ML-r2SCAN predicts that triclinic MgSb2F12 in No. 2 has a r2SCAN band gap before spin-orbit correction of 5.66 eV.
ML-r2SCAN+rVV10 shifted to the HSE06 gap predicts that rhombohedral Tl3SbSe3 in No. 160 has an optical anisotropy Δn in the long-wavelength limit of 0.175.